Neural-network predictions for real and hypothetical materials (not simulated directly)

ML-DFT (r2SCAN) predicts that amorphous Ta64Sr29Bi7 oxide (remark: a learned potential made the glass) has a static dielectric constant of 17.
ML-DFT (r2SCAN) gives amorphous 64.6SnO₂–22Ga₂O₃–13.4ZnO (mol%) (remark: a learned potential made the glass) a static dielectric constant of 14.